Estimates from a network trained on simulations for real and hypothetical materials (not calculations)

ML-r2SCAN run on Cs2SrCeO4 (P2/m) finished: heat of formation = -2.67 eV per atom
ML-r2SCAN+U+rVV10 run on Co2PO4F (Cc) finished: heat of formation = -2.09 eV per atom
ML-r2SCAN run on Ca4La3Sc (R-3m) finished: heat of formation = 0.07 eV per atom
ML-r2SCAN run on Ga4Sc2HfN9 (R3m) finished: heat of formation = -0.88 eV per atom